These calculated values have been blurred a little, so none is exact.

Approximate DFT-HSE06 | diffusion of the As_C-V_C complex in cubic carbon (Fd-3m, #227, diamond-cubic, singly negative) (remark: r2SCAN's barrier changed by -0.77 eV from the smaller supercell to the larger, so it may not be converged in the cell's size) | highest saddle-point energy for solute jumps | about 8.3 eV
The Eb for neutral pair from neutral constituents (energy released on pairing) that approximate DFT-HSE06 assigns to a Sc-on-Hf substitution paired with a Ta-on-Hf substitution in monoclinic ordered Hf0.5Zr0.5O2 (Pc, #7, ordered alloy phase) is 3.94 eV.
The short answer is that the approximate HSE06+SOC E_seg (bulk → site) for the Sb-on-Si defect in atomic layer 3 (site 1, next to 4 Si atoms) of the Si/amorphous Mo0.33Si0.67 junction, sample 4 is -0.82 eV.
The approximate DFT-r2SCAN functional places the dopant energy at the interface relative to that in bulk In0.5Ga0.5P for Bi in place of P at the interface of In0.5Al0.5P on In0.5Ga0.5P(001) (0.78×10¹⁴ per cm²) at 0.0 eV.
In this work, the segregation energy relative to bulk germanium for N in place of Ge or Si at the interface of Ge on Si0.25Ge0.75(001) (0.79×10¹⁴ per cm²) (remark: another sort of site lies lower; the alloy is an ordered stand-in) at the approximate DFT-r2SCAN level is about -0.17 eV.
